Estimates, from a fitted model

Columns: ML-estimated mean atomic volume [Å³]; ML-estimated ΔH_f [eV/atom]; ML-estimated Debye temperature θ_D [kelvin]
Ba$_{3}$LaMo$_{2}$O$_{9}$ (space group P6$_{3}$/mmc, #194) = 15.3 -2.87 347
Sr$_{3}$PN = 25 -1.03 325
Rb$_{0.03}$Li$_{5.97}$ZrBeF$_{12}$ = 10.2 -3.48 480
Co4Si13 (space group Pmn21) = 13.5 -0.24 620
Zr5As3 = 19.6 -1.15 311
Na$_{4}$H$_{6}$C$_{6}$I$_{5}$NO$_{2}$ = 19.6 -0.58 163
PtGe$_{2}$O$_{4}$N$_{3}$H$_{8}$Cl$_{2}$ = 12.1 -0.86 281
F4 N1 O3 Rb1 S1 = 15.1 -1.50 184
RbPFeS$_{4}$ = 25 -0.81 219
CoH8C2.96V0.04N2O6 = 9.8 -0.80 331
ZnP = 17.5 -0.30 380
Rb$_{4}$Sm$_{3}$O$_{16}$ = 16.8 -1.80 265
LiV$_{2}$F$_{7}$ = 11.4 -3.23 429
K$_{2}$GeCd = 35 -0.20 175
TmBa$_{2}$SbO$_{6}$ = 14.7 -3.07 459
K$_{3}$InP$_{2}$ = 32 -0.52 225
CrBiSe$_{3}$ = 23 -0.52 206
SrCo = 31 0.08 163
Ba3SnTe4 = 40 -1.54 167
Cs$_{2}$Ca$_{2}$Mg$_{3}$F$_{12}$ = 15.3 -3.80 371
LaPH$_{2}$I$_{4}$O$_{15}$ (space group P2$_{1}$, #4) = 14.4 -1.16 252
Cs$_{2}$MnIO$_{4}$F$_{3}$ = 19.1 -1.87 182
Na2NdFeI2O11 = 13.2 -1.46 371
Cl$_{6}$MnO$_{6}$P$_{2}$S = 21 -1.54 230